Source of all values: a machine-learned model estimating the named method's output, not calculations or measurements. Some random noise has been added.

With the ML-predicted r2SCAN functional, the work of separation after relaxation for an interface holding 8.4 Cl atoms per square nanometre between Pt(111) and MgAl2O4(001) (spinel structure) (remark: not checked against measurements) works out to about 0.1 J/m².
For a system consisting of an interface holding 5.5 atoms of S per square nanometre between NiAl(110) and HfN(001) (rock salt structure) (remark: this method has passed no lab check, and failed one on pairs that react), the ML-predicted r2SCAN+rVV10 separation energy per unit area (after relaxation, impurity kept on the side that minimizes the energy) is 1.3 J/m2.
For the interfacial work of separation (both surfaces relaxed, impurity retained by the one that binds it more strongly) of the interface between Ba(110) and B-ended VB2(0001) (aluminium diboride structure) containing 1.33 ML of F (remark: not checked against measurements), ML-predicted r2SCAN yields about 2.38 J/m2.
For reference, the ML-predicted r2SCAN+rVV10 relaxed separation work (lower of the values for leaving the impurity on the film or on the substrate) for K-ended KMgF3(001) (cubic perovskite structure) covered first with B at 9.6 atoms per nm² and then with Au(111) (remark: this method failed a lab check: a work of adhesion's change between two substrates) is about 0.64 J/m².
Applied to a layer of Ta(110) on a substrate of N-ended Ta2N(-12-11) (ε-Fe2N structure) with H impurities at 1.1e15 cm⁻² sandwiched between them (remark: this method has passed no lab check, and failed one on pairs that react), ML-predicted r2SCAN+rVV10 gives the impurity-modified work of separation as 3.20 J/m².
The relaxed film-substrate work of separation obtained with ML-predicted r2SCAN+rVV10 for a film of In(101) on Hf-ended aluminium diboride-type HfB2(0001) with 3/4 ML of Mn at the interface (remark: this method has passed no lab check, and failed one on pairs that react) is 2.7 J/m2.
Using ML-predicted r2SCAN+rVV10, we find that the interfacial work of separation for YF3(111) (β-YF3 structure) covered first with 8.4 atoms/nm² of Mg and then with Ni(001) (remark: this method failed a lab check: a work of adhesion's change between two substrates) is 1.11 J/m2.
Note on an interface holding F at a dose of 1.2e15 cm^-2 between Ru(0001) and rutile-type RuO2(110) (remark: not checked against measurements): relaxed work of adhesion with ML-predicted r2SCAN is 0.7 J/m2.
Turning to a film of Mo(110) on TaN(001) (rock salt structure) with Ti at a dose of 1.0e15 cm^-2 at the interface (remark: not checked against measurements), the ML-predicted r2SCAN work of separation after relaxation amounts to 3.4 J/m2.
In the ML-predicted r2SCAN description of the Pt(111)/MgAl2O4(001) (spinel structure) interface with 8.4 atoms of Cl per square nanometre (remark: not checked against measurements), the separation energy per unit area (after relaxation, impurity kept on the side that minimizes the energy) is 0.1 J/m2.
If you need the work of separation (relaxed separated slabs minus the joined interface, per unit area, with the impurity on its preferred side) for a layer of Sn(100) on a substrate of rock salt-type ZrN(110) with 1.0e15 atoms/cm² of F sandwiched between them (remark: not checked against measurements), ML-predicted r2SCAN gives about 0.1 J/m2.
The table lists the ML-predicted r2SCAN relaxed adhesion energy (work per area to split the interface, minimized over which surface keeps the impurity) for an overlayer of NiAl(110) on Si-ended CoSi(111) (FeSi structure) with S at a coverage of 1/4 ML at the buried interface (remark: not checked against measurements) as 1.2 J/m2.
If you need the relaxed work of separation (cost per unit area of detaching the film, with the impurity on the more favourable face) for WC-ended W2C(110) (ζ-Fe2N structure) coated with W(110), with N impurities at 2.5e14 cm⁻² at the boundary (remark: not checked against measurements), ML-predicted r2SCAN gives 3.9 J/m2.
